ML estimates for real and hypothetical materials (not simulated directly).

Calculations on Cu_Mg in monoclinic CaMgSi (No. 11) with ML-r2SCAN with HSE06 band edges (remark: further charges may be stable) yield an acceptor level (−1/0) below E_c of 0.34 eV.
With ML-DD-RSH-CAM, we obtain for C_As in tetragonal CdIn₂GeAs₄ (No. 121) (remark: further charges may be stable) an acceptor level (−1/0) below E_c of 0.50 eV.